Estimates for ideal, clean interfaces

formula	method	remark	work of separation [J/m²]
Pnma Pt₂Ge₃(001)/Fm3̄m ThO₂(111) interface	ML-estimated r2SCAN+rVV10	this method failed a lab check: work of separation	0.98